Values estimated by a neural network for possibly hypothetical materials

According to ML-DD-RSH-CAM, S on the F site in lithium hexafluorotantalate (LiTaF6) (space group R-3, #148) (remark: further charges may be stable) has a transition level above valence band (0/-1) of 8.3 eV.
According to ML-r2SCAN, Cu2MgIn2S5 (space group Cm, #8) has a static dielectric constant of 10.
According to ML-r2SCAN+rVV10, amorphous Si95Te5 oxynitride with 94% N (remark: a learned potential made the glass) has a formation energy of -1.1 eV/atom.
At the ML-r2SCAN level, the ZrO2–NiZr interface (remark: a learned potential made the glass) shows a unrelaxed work of separation of 3.6 J/m².
According to ML-r2SCAN, Cr6O13 (space group Imm2) has a mean electron effective mass of 8 m_e.
According to ML-r2SCAN+rVV10, hexagonal LiPd(10-10) on an orthorhombic BaTiO3(100) substrate (remark: this method failed a lab check) has a work of separation of 1.7 J/m².
At the ML-HSE06 + SOC level, the GaSb0.8125As0.1875/Al0.75Ga0.25As0.4375Sb0.5625 heterojunction, strained to AlAs0.8125P0.1875 (001) (remark: this method failed a lab check) shows a hole barrier from the first layer into the second of 0.6 eV.
According to ML-r2SCAN+rVV10, Sr2PdSb3 (space group Pmm2, #25) has a bulk modulus of 47 GPa.
According to ML-r2SCAN, ZrB12/Si(111), with F segregated at the interface has an interface energy of 0.1 J/m².
According to ML-r2SCAN, Ba4SiN4 (space group P-1, #2) has a mean electron effective mass of 0.8 m_e.
At the ML-HSE06 level, a Tl2Ce2PaS6(20-1) slab (space group C2/m, #12) (from the bulk band edges) shows an ionization energy of 4.6 eV.
At the ML-r2SCAN level, Ni2In on ZnSe(110) shows an interface energy of 0.5 J/m².
At the ML-r2SCAN level, YLu7Sb8O32 (space group C2/c, #15) shows a mean lattice thermal conductivity with one isotope of each element at 300 K by the Boltzmann equation in r2SCAN of 4 W/(m K).
According to ML-r2SCAN+rVV10 with HSE06 band edges, a cubic KZnF3(100)/cubic AlAs(110) heterostructure has a valence offset (film less substrate) of -3.7 eV.
According to ML-r2SCAN, amorphous B47Ta39Ga14 oxide (remark: a learned potential made the glass) has a static dielectric constant of 10.
According to ML-HSE06 + SOC, In0.1875Al0.6875Ga0.125N/In0.0625Ga0.9375N on GaN(0001) (remark: this method failed a lab check) has a hole barrier from the first layer into the second of -0.3 eV.